compound  space group  method  result
SrNb4O5F  P4/mmm, tetragonal  ML-DFT (r2SCAN)  universal anisotropy index 0.99
Ti4Ni3Cu  P4/mmm, tetragonal  ML-DFT (r2SCAN)  elastic constant (C12) 121 GPa
Mg2In3CoS8  R-3m, rhombohedral  ML-r2SCAN shifted to the HSE06 gap  efficiency of an ideal solar cell 0.5 μm thick by direct absorption 9.3 %
Ca4Mg3Ir  R-3m, rhombohedral  ML-DFT (r2SCAN)  highest plasma frequency 4.43 eV